ML-DFT-r2SCAN predicts that Cu2HgSnTe4 (space group I-42m, #121) has an intraband plasma frequency of 0.5 eV. ML-DFT-r2SCAN gives Hf<sub>5</sub>TaBAs<sub>2</sub>C<sub>2</sub> (space group P3m1, no. 156) an intraband plasma frequency of 3.1 eV. ML-DFT-r2SCAN gives CaY<sub>2</sub>Sn<sub>2</sub> (space group P4/mbm, no. 127) an intraband plasma frequency of 2.1 eV. ML-DFT-r2SCAN gives Ti8Pd2Pt (space group C2/m) an intraband plasma frequency of 2.2 eV. ML-DFT-r2SCAN gives Ca<sub>3</sub>Au<sub>7</sub>Si<sub>4</sub> (space group C2/m, no. 12) an intraband plasma frequency of 3.8 eV. ML-DFT-r2SCAN gives BaNi6Al12 (space group R-3m) an intraband plasma frequency of 2.7 eV. ML-DFT-r2SCAN gives YbPdGa<sub>2</sub> (space group Cmcm, no. 63) an intraband plasma frequency of 4.2 eV. ML-DFT-r2SCAN gives Ti<sub>2</sub>GaC (space group P6<sub>3</sub>/mmc, no. 194) an intraband plasma frequency of 3.9 eV. ML-DFT-r2SCAN predicts that Y<sub>2</sub>NiAg<sub>3</sub> (space group Pmm2, no. 25) has an intraband plasma frequency of 4.6 eV. ML-DFT-r2SCAN predicts that SrCa<sub>3</sub>Ga<sub>2</sub>Ag<sub>6</sub> (space group P4/nmm, no. 129) has an intraband plasma frequency of 4.5 eV. ML-DFT-r2SCAN predicts that Y<sub>5</sub>Ru<sub>4</sub>In (space group P4/mmm, no. 123) has an intraband plasma frequency of 5.2 eV. ML-DFT-r2SCAN predicts that Fe<sub>5</sub>Pd (space group Cmme, no. 67) has an intraband plasma frequency of 5.9 eV. ML-DFT-r2SCAN predicts that Ca<sub>2</sub>C<sub>12</sub>As (space group P-3m1, no. 164) has an intraband plasma frequency of 4.5 eV. ML-DFT-r2SCAN gives Hf<sub>4</sub>ZrCu (space group P4/mmm, no. 123) an intraband plasma frequency of 3.7 eV. ML-DFT-r2SCAN gives AlHfTe (space group R-3, no. 148) a Drude plasma frequency calculated with r2SCAN of 2.8 eV. ML-DFT-r2SCAN predicts that Ti<sub>2</sub>Os<sub>4</sub>ZnSi (space group R-3m, no. 166) has an intraband plasma frequency of 4.0 eV. ML-DFT-r2SCAN gives IrNiCu4 (space group F-43m) an intraband plasma frequency of 4.4 eV. ML-DFT-r2SCAN predicts that Sc<sub>2</sub>Be<sub>3</sub>As (space group C2/m, no. 12) has a Drude plasma frequency calculated with r2SCAN of 3.3 eV. ML-DFT-r2SCAN gives V<sub>5</sub>Fe<sub>5</sub>Si<sub>6</sub> (space group Amm2, no. 38) an intraband plasma frequency of 1.5 eV. ML-DFT-r2SCAN predicts that La<sub>2</sub>Pt<sub>6</sub>CaSi (space group R-3m, no. 166) has an intraband plasma frequency of 2.9 eV. ML-DFT-r2SCAN predicts that Ta<sub>10</sub>Ti<sub>6</sub>Ge<sub>3</sub> (space group Cmmm, no. 65) has an intraband plasma frequency of 2.6 eV. ML-DFT-r2SCAN predicts that Pd<sub>12</sub>Ag<sub>3</sub>Au (space group P4/mmm, no. 123) has an intraband plasma frequency of 5.5 eV. ML-DFT-r2SCAN gives HfMg<sub>8</sub>Al<sub>2</sub> (space group C2/m, no. 12) an intraband plasma frequency of 3.8 eV. ML-DFT-r2SCAN gives Cu<sub>3</sub>S (space group Pm-3m, no. 221) an intraband plasma frequency of 5.1 eV.